Surrogate-model predictions

Task: estimate the ML-predicted HSE06 result for B at a site normally held by C in the first coordination shell of Ru on the Si sublattice in 4H-SiC.
Answer: reaction energy gain for B_C(-1) + Ru_Si(-1) → B_C–Ru_Si(-2) -0.43 eV

Q: What does estimated HSE06 give for the Na_Al-V_O complex in α-Al2O3?
A: The reaction energy gain for Na_Al(-2) + v_O(+1) → Na_Al–v_O(-1) is 1.97 eV.